Approximate values from a learned model (not calculations).

ML-r2SCAN+rVV10 with HSE06 band edges predicts that the Al(111)/1L HfSe₂ contact (remark: this method failed a lab check) has an electron Schottky barrier of 0.2 eV.